Estimated by a model fitted to DFT

Sn(101) [I41/amd]/Fe3Al(110) [Fm-3m] interface by ML-r2SCAN+rVV10 => work of separation W_sep 2.43 J m-2
Ba3MgNb2O9(10-12) [P-3m1]/Ga2O3(100) [C2/m] interface by ML-r2SCAN+rVV10 => work of separation W_sep 1.01 J m-2
RbAu(110) [Pm-3m]/ZrO2(100) [P42/nmc] interface by ML-r2SCAN+rVV10 => work of separation W_sep 0.72 J m-2
Pm-3m ZrRu(111) on P-3m1 SnSe2(0001) by ML-r2SCAN+rVV10 (remark: this method failed a lab check: work of separation) => work of separation W_sep 3.14 J m-2
Ni2In3(10-10) [P-3m1]/HfMo2(110) [Fd-3m] interface by ML-r2SCAN+rVV10 => work of separation W_sep 3.67 J m-2
Sr(10-10) [P63/mmc]/Ba2ZrS4(001) [I4/mmm] interface by ML-r2SCAN+rVV10 (remark: this method failed a lab check: work of separation) => work of separation W_sep 0.81 J m-2
Fe4N(100) [Pm-3m]/PdAs2(100) [Pa-3] interface by ML-r2SCAN+rVV10 => work of separation W_sep 3.14 J m-2
P-3m1 Ta2C(01-11) on P6/mmm La10Si8O3(10-10) by ML-r2SCAN+rVV10 => work of separation W_sep 2.47 J m-2
BaMoO3(110) [Pm-3m]/Cu2S(101) [P43212] interface by ML-r2SCAN+rVV10 (remark: this method failed a lab check: work of separation) => work of separation W_sep 1.05 J m-2
TiH2(101) [I4/mmm]/Ir2P(100) [Fm-3m] interface by ML-r2SCAN+rVV10 => work of separation W_sep 4.55 J m-2
LaMg3(110) [Fm-3m]/Au(100) [Fm-3m] interface by ML-r2SCAN+rVV10 => work of separation W_sep 3.1 J m-2
Mg(0001)/MnP-structured PtSi(111) by ML-r2SCAN+rVV10 (remark: this method has passed no lab check, and failed one on pairs that react) => work of separation W_sep 2.17 J m-2
PdCu3(110) [Pm-3m]/Pd4S(100) [P-421c] interface by ML-r2SCAN+rVV10 => work of separation W_sep 3.42 J m-2
C2/m CoGe(110) on Pm-3m CoAl(110) by ML-r2SCAN+rVV10 => work of separation W_sep 3.75 J m-2
Fdd2 PdF4(100) on Fd-3m Ge(100) by ML-r2SCAN+rVV10 => work of separation W_sep 3.9 J m-2
Au(110) [Fm-3m]/CaAg(010) [Cmcm] interface by ML-r2SCAN+rVV10 => work of separation W_sep 2.7 J m-2
Th(111) [Fm-3m]/Y2C(0001) [R-3m] interface by ML-r2SCAN+rVV10 => work of separation W_sep 1.88 J m-2
Ni(001)/Ca-terminated orthorhombic perovskite-structured CaTiO3(010) by ML-r2SCAN+rVV10 (remark: this method failed a lab check: a work of adhesion's change between two substrates) => work of separation W_sep 1.39 J m-2
ZnAs(010) [Pbca]/SrCN2(01-12) [R-3m] interface by ML-r2SCAN+rVV10 => work of separation W_sep 0.63 J m-2
RuAl(100) [Pm-3m]/Ta4N5(001) [I4/m] interface by ML-r2SCAN+rVV10 => work of separation W_sep 5.82 J m-2
P4/nmm Ta2Se(001) on Pm-3n Nb3Pt(100) by ML-r2SCAN+rVV10 => work of separation W_sep 1.76 J m-2
CaAg(111) [Cmcm]/CuRhO2(10-11) [R-3m] interface by ML-r2SCAN+rVV10 (remark: this method failed a lab check: work of separation) => work of separation W_sep 3.13 J m-2
NbRu(111) [P4/mmm]/BaNiF6(11-20) [R-3m] interface by ML-r2SCAN+rVV10 (remark: this method failed a lab check: work of separation) => work of separation W_sep 3.58 J m-2
Fm-3m ErSb(100) on I4/mmm In(001) by ML-r2SCAN+rVV10 => work of separation W_sep 0.9 J m-2